(10-10)-oriented hexagonal scandium monoselenide surface [P-6m2, #187]; ML-r2SCAN; surface energy: 0.77 J/m²
(20-1)-oriented monoclinic CuCo4Zn2Sr3O14 surface [P2_1, #4]; ML-r²SCAN+U; surface energy: 0.97 J/m²
(311)-oriented cubic Sr3Hf3O surface [Fd-3m, #227]; ML-r²SCAN+rVV10; surface energy: 0.82 J/m²
(221)-oriented orthorhombic Ni9FeY2 surface [Cmmm, #65]; ML-r2SCAN; surface energy: 2.08 J/m²
(111)-oriented monoclinic Nb4N surface [C2/m, #12]; ML-r2SCAN; surface energy: 2.37 J/m²
(100)-oriented tetragonal Dy4P3 surface [I4_1/acd, #142]; ML-PBEsol; surface energy: 1.05 J/m²
(112)-oriented orthorhombic TlCaBa surface [Pnma, #62]; ML-r2SCAN; surface energy: 0.51 J/m²
(001)-oriented triclinic MgCa3Si4O12 surface [P-1, #2]; ML-r²SCAN+U; surface energy: 1.01 J/m²
(110)-oriented orthorhombic SnCoGe surface [Cmce, #64]; ML-r2SCAN; surface energy: 0.91 J/m²
(10-14)-oriented rhombohedral Ru4Tl4O13 surface [R-3m, #166]; ML-r2SCAN; surface energy: 1.00 J/m²
(210)-oriented cubic ZnPb3Se4 surface [Pm-3m, #221]; ML-r²SCAN+rVV10; surface energy: 0.36 J/m²
(10-1)-oriented monoclinic MgAgSiTe3 surface [C2/m, #12]; ML-r2SCAN; surface energy: 0.23 J/m²
(301)-oriented tetragonal Nd2BaSe4 surface [I-42d, #122]; ML-r²SCAN+rVV10; surface energy: 0.80 J/m²
(310)-oriented orthorhombic In3Pb2Br7 surface [Cmc2_1, #36]; ML-r²SCAN+rVV10; surface energy: 0.21 J/m²
(110)-oriented tetragonal Ni9LaSi2 surface [I4_1/amd, #141]; ML-r2SCAN; surface energy: 2.04 J/m²
(100)-oriented tetragonal CuGa8Al4Li2 surface [I4_1/a, #88]; ML-r2SCAN; surface energy: 0.75 J/m²
(111)-oriented orthorhombic nickel(II) sulfate surface [Cmcm, #63]; ML-r²SCAN+U; surface energy: 0.77 J/m²
HoMg2AlFe2Rh16 [P-1], (010) surface; ML-r2SCAN; surface energy: 2.11 J/m²
(10-14)-oriented rhombohedral TaTiC2 surface [R-3m, #166]; ML-r²SCAN+rVV10; surface energy: 1.97 J/m²
(20-1)-oriented monoclinic Cu3C2Nb2O12 surface [C2/m, #12]; ML-r²SCAN+U; surface energy: 0.62 J/m²
(11-20)-oriented rhombohedral As4Te3S3 surface [R3m, #160]; ML-r²SCAN+D4; surface energy: 0.33 J/m²
Ca4YAsSe4 [I4/m], (310) surface; ML-r²SCAN+rVV10; surface energy: 0.61 J/m²
(10-1)-oriented monoclinic Ir3Si5 surface [P2_1/c, #14]; ML-r²SCAN+rVV10; surface energy: 1.96 J/m²
Pd6Al2P [P-62m], (11-21) surface; ML-r2SCAN; surface energy: 1.41 J/m²